A fitted model's guesses for real and hypothetical materials (not calculations).

Within ML-HSE06, glassy SiAlO$_{x}$N$_{y}$ (Si:Al = 53:47, O:N = 61:39) (remark: a learned potential made the glass) is found to have a predicted gap with tail states of 4.37 eV.